{"formula": "Ba2GaGeN", "sg": "P21/m", "case": "nickel substituting for germanium", "xc": "ML-hybrid DFT (HSE06)", "remark": "further charges may be stable", "transition level above valence band (0/-1) [eV]": 0.28}
{"formula": "AgCu2AsS4", "sg": "I-42m", "case": "oxygen substituting for sulfur", "xc": "ML-r²SCAN with HSE06 band edges", "remark": "further charges may be stable", "transition level above valence band (0/-1) [eV]": 1.05}
{"formula": "CaGe2O5", "sg": "P-1", "case": "iodine substituting for oxygen", "xc": "ML-hybrid DFT (HSE06)", "remark": "further charges may be stable", "transition level above valence band (0/-1) [eV]": 4.09}
{"formula": "Ba2Y2S5", "sg": "P21/m", "case": "barium interstitial", "xc": "ML-hybrid DFT (HSE06)", "remark": "further charges may be stable", "transition level above valence band (0/-1) [eV]": 2.70}